These calculated values have been blurred a little, so none is exact.

The short answer is that the approximate r2SCAN lowest energy found relative to the nearest pair (charge +2, 2.95 Å apart) for a pair made of a substitutional N atom and a substitutional P atom in diamond (C) is about -0.1 eV.
The approximate r2SCAN data give the segregation energy at the deepest site for Sn in Ni at 400 K as -0.86 eV.
The approximate r2SCAN with HSE06 band edges result for the hole barrier of a LaB₆/diamond(111) stack (remark: this method failed its lab check) is about 0.7 eV.
The hole barrier from the lower sheet into the upper obtained with approximate r2SCAN+rVV10 with HSE06 band edges for a WSTe/MoSe₂ heterobilayer (remark: this method failed a lab check: barrier for holes) is about -1.04 eV.
When Mg incorporated on the Si sublattice in 4H-SiC (P6₃mc) is treated with approximate r2SCAN, the transition level above valence band (0/-1) is 0.36 eV.
When an In2Se3-tet/HfS₂ heterobilayer is treated with approximate r2SCAN+rVV10 with HSE06 band edges, the electron barrier from the lower sheet into the upper is about 0.7 eV.
Estimated segregation energy (from the interior of Si) for Al replacing Ge or Si at the interface between Si₀.₅Ge₀.₅ and the Si(001) substrate (1.69×10¹⁴ atoms/cm²) (remark: the alloy is an ordered stand-in) (approximate HSE06): -0.3 eV.
